Task: estimate the ML-r²SCAN+D3 result for a-Ge$_9$Si$_5$As$_{23}$S$_{63}$ (remark: a learned potential made the glass).
Answer: estimated E$_g$ (without band tails) 2.34 eV

Task: estimate the ML-r²SCAN with HSE06 band edges result for Sn incorporated on the Bi sublattice (SnBi) in BiGaTeO$_6$ (P312) (in the growth that favours it most) (remark: further charges may be stable).
Answer: midgap formation energy 1.98 eV

Task: estimate the ML model of a dielectric-dependent hybrid + SOC result for β-Ga$_2$O$_3$/β-(Al$_x$Ga$_{1-x}$)$_2$O$_3$ (x = 0.625), (001) orientation, at the in-plane lattice constant of β-Ga$_2$O$_3$ (remark: this method failed a lab check).
Answer: CBO (β-Al$_{1.25}$Ga$_{0.75}$O$_3$ − β-Ga$_2$O$_3$) 1.09 eV

Task: estimate the ML-r²SCAN result for Rh and Ru on each other's sites in Ru$_2$RhAl$_3$ (P4/mmm) (charge: 0).
Answer: E$_f$ (close antisite pair) 0.00 eV

Q: What does ML-r²SCAN give for Ba$_2$SiO$_4$ (I4$_1$/acd) (at 300 K)?
A: The κ$_L$ (isotopically pure) is 2.27 W/m·K.

Task: estimate the ML-r²SCAN+rVV10 result for C$_{21}$H$_{21}$ClO$_3$Sn (R3).
Answer: electron effective mass 6.4 m0

Q: What does ML-r²SCAN give for a neutral Hg vacancy in HgMoO4 (P2/c) (Hg-rich)?
A: The formation energy is 3.74 eV.

Task: estimate the ML-r²SCAN+rVV10 result for amorphous 75.5HfO$_2$·18.1GeO$_2$·6.4P$_2$O$_5$ (remark: a learned potential made the glass).
Answer: density ρ 7.50 g/cm3